These calculated values have been blurred a little, so none is exact.

The value we adopt for the approximate r2SCAN migration barrier for 3D percolation of Co migration by the interstitial mechanism in Y3Al5O12 (Ia-3d, garnet, charge 0, unpaired electrons: 1) is 0.50 eV.
This section concerns Te-vacancy-assisted migration of Te-site Cl in ZnTe (F-43m, zinc-blende, +3 charge state) (remark: The guest and the vacancy have formal charges of one sign, so they may repel, and be kept together only by the definition; The lowest form's or the saddle's largest moves, in the smaller cell and then in HSE06, add up to over 0.8 Å, so HSE06's value is less sure), whose migration barrier for 3D percolation in approximate r2SCAN is 1.32 eV.
The migration barrier for 3D percolation that approximate HSE06 assigns to interstitial Co diffusion in Ge (Fd-3m, diamond-cubic, +1 charge state, unpaired electrons: 2) (remark: The search reached its limit of time before it had tried every likely hop, so a lower path is likelier than usual) is about 0.70 eV.
The approximate HSE06 number for the migration energy for two-dimensional diffusion in the (0 0 1) plane of interstitial Ga diffusion in BeO (P63mc, wurtzite, +3 charge state) is 2.94 eV.
Using approximate HSE06, we find that the migration barrier E_m in the [0 0 1] direction for interstitial Mo diffusion in GeO2 (P42/mnm, rutile, +2 charge state, unpaired electrons: 2) is about 2.1 eV.
The entry for Cl migration by the interstitial mechanism in Al2O3 (C2/m, θ-phase, charge -1) records the approximate r2SCAN migration barrier E_m in the [0 1 0] direction as about 1.02 eV.
The migration energy for two-dimensional diffusion in the (0 0 1) plane that approximate r2SCAN assigns to interstitial Ru diffusion in GaInAs2 (P-4m2, ordered zinc-blende, +2 charge state) (remark: At the highest saddle the closed shell isn't the lowest electronic state; If the spin changes on the way, to 2 unpaired electrons, the barrier in r2SCAN could be as low as 0.74 eV; If the spin changes on the way, to 2 unpaired electrons, the barrier in HSE06 could be as low as 0.81 eV) is 0.45 eV.
Approximate HSE06 puts the migration energy for two-dimensional diffusion in the (0 0 1) plane for interstitial Au diffusion in La2O3 (P-3m1, hexagonal, +1 charge state) at 0.54 eV.
The approximate r2SCAN prediction for the migration barrier for 3D percolation of P migration by the interstitial mechanism in YOF (R-3m, rhombohedral, charge -1) is 0.9 eV.
Approximate HSE06 predicts the migration barrier E_m in the [1 0 0] direction for interstitial Co diffusion in ZrHfO4 (Pc, ordered ferroelectric, +3 charge state) (remark: At the highest saddle the closed shell isn't the lowest electronic state; If the spin changes on the way, to 2 unpaired electrons, the barrier in r2SCAN in the smaller cell could be as low as 3.18 eV; If the spin changes on the way, to 4 unpaired electrons, the barrier in r2SCAN could be as low as 2.86 eV; If the spin changes on the way, to 4 unpaired electrons, the barrier in HSE06 could be as low as 2.88 eV) to be 3.81 eV.
Result for interstitial Si diffusion in ZnGaInO4 (P2/m, ordered crystalline, +4 charge state) (remark: In r2SCAN a form with the displaced host atom further from the guest, or the host further rearranged, lies up to 0.4 eV below the lowest compact form), approximate HSE06 level, migration barrier E_m in the [0 1 0] direction: about 1.8 eV.
In this work, the migration barrier for 3D percolation for interstitial F diffusion in MgO (Fm-3m, rock-salt, +1 charge state) (remark: At the highest saddle the closed shell isn't the lowest electronic state) at the approximate HSE06 level is about 3.3 eV.
